Surrogate-model predictions

- monoclinic HfO2, complex of Si in place of one Hf atom and interstitial C: ML-HSE06 (remark: shallow levels aren't counted) ε(+4/+2) above the valence band maximum 2.6 eV
- 3C-GaP, Y at a Ga site paired with interstitial Mn: ML-HSE06 binding energy (positive if they attract) (Y_Ga(0) + Mn_i(+2) → Y_Ga–Mn_i(+2)) 0.23 eV
- bixbyite In2O3, complex of a Fe atom occupying an In site and substitutional Li on the In sublattice: ML-estimated HSE06 pair binding energy (Fe_In(0) + Li_In(+1) → Fe_In–Li_In(+1)) 0.52 eV
- wurtzite ZnO, P on Zn moving with a neighbouring V_Zn in the +1 charge state: ML-predicted r2SCAN migration energy 3.08 eV
- 4H-SiC, P on the C sublattice directly beside the V_Si defect: ML-HSE06 complex binding energy for total charge 0 2.44 eV
- θ-Al2O3, nearest-neighbor pair of a hydrogen interstitial and sodium on the aluminum site: ML-estimated HSE06 pair binding energy (Na_Al(-2) + H_i(-1) → Na_Al–H_i(-3)) -0.7 eV
- wurtzite AlN, substitutional iron on the aluminum sublattice paired with a missing nitrogen atom: ML-predicted HSE06 (remark: shallow levels aren't counted) +1/0 charge-state transition energy above the VBM 2.17 eV
- monoclinic ZrO2, interstitial K next to an O interstitial: estimated HSE06 binding energy (positive if they attract) (K_i(+1) + O_i(+1) → K_i–O_i(+2)) 0.02 eV